Formula & Space group & Functional & G-modulus [GPa] \\
\hline
Ba2AgP2Au3 & P-1 & ML-r2SCAN+rVV10 & 26 \\
CuAu2NbTe4 & Pma2 & ML-r2SCAN+rVV10 & 18 \\